Surrogate-model predictions

Q: What does ML-estimated HSE06 give for Mn on Sr's site next to Na on Ti's site in tetragonal SrTiO3?
A: The binding energy (positive if they attract) (Fermi level at mid-gap) is 0.2 eV.

Task: estimate the ML-HSE06 result for a vacant Hf site beside Sn replacing a Hf atom in hafnon, HfSiO4.
Answer: neutral binding energy 0.06 eV

Task: estimate the ML-HSE06 result for In on Hf's site next to Sc on Hf's site in HfO2 (Pca21).
Answer: binding energy (positive if they attract) (In_Hf(-1) + Sc_Hf(-1) → In_Hf–Sc_Hf(-2)) -0.14 eV

Task: estimate the ML-predicted HSE06 result for the nearest-neighbour configuration of Li on the Sn sublattice and Ga at a site normally held by Sn in rutile SnO2 (P42/mnm).
Answer: neutral-state association energy 1.35 eV

Task: estimate the surrogate HSE06 result for Cl at a site normally held by S next to the Na_i defect in 2H-WS2 (P63/mmc).
Answer: neutral-state association energy 0.05 eV

Task: estimate the ML-predicted HSE06 result for the Ca_In substitutional defect as a nearest neighbour of interstitial C in bixbyite In2O3.
Answer: complex binding energy, Ca_In(-1) + C_i(+2) → Ca_In–C_i(+1) 1.36 eV

Q: What does ML-HSE06 give for a Cl_i interstitial paired with a H interstitial in wurtzite GaN?
A: The binding energy (attraction positive) for Cl_i(+1) + H_i(+1) → Cl_i–H_i(+2) is 0.06 eV.

Task: estimate the estimated HSE06 result for the As-on-O substitution with a single H interstitial as its nearest neighbour in low quartz (SiO2).
Answer: charge-neutral pair binding energy 4.63 eV

Task: estimate the surrogate HSE06 result for the nearest-neighbour pair of one Te atom in place of a host O atom and Sr on the Hf sublattice in HfZrO4 (Pc) (an ordered alloy).
Answer: binding energy (positive if they attract) (Sr_Hf(-2) + Te_O(-2) → Sr_Hf–Te_O(-4)) 0.17 eV

Q: What does ML-HSE06 give for the 1NN complex of one Cu atom in an interstitial position with the Pt_Si substitutional defect in silicon?
A: The binding energy for E_F pinned at the valence band's top is 0.05 eV.

Task: estimate the surrogate HSE06 result for a nearest-neighbor pair of a Cr_i interstitial and a Zr_Al substitution in corundum (Al2O3).
Answer: stabilization energy of the pair in Zr_Al(+1) + Cr_i(+1) → Zr_Al–Cr_i(+2) -0.08 eV

Q: What does surrogate HSE06 give for Ta at a B site beside Al substituting for B in h-BN (P63/mmc)?
A: The E_B (neutral) is 0.7 eV.

Task: estimate the ML-HSE06 result for a single Hf atom replacing Mo next to one Sr atom in place of a host Mo atom in 2H-MoS2.
Answer: complex binding energy for total charge -1 0.88 eV

Q: What does ML-estimated HSE06 give for interstitial C next to interstitial O in germanium?
A: The binding energy of the neutral pair is 1.26 eV.

Task: estimate the ML-predicted HSE06 result for a Co_i interstitial beside a vacant Ge site in rutile GeO2.
Answer: binding energy of the +2 complex 2.99 eV

Task: estimate the surrogate HSE06 result for Ge in place of one C atom paired with an extra, interstitial Mn atom in β-SiC.
Answer: energy lowering upon pairing, Ge_C(0) + Mn_i(+2) → Ge_C–Mn_i(+2) 0.4 eV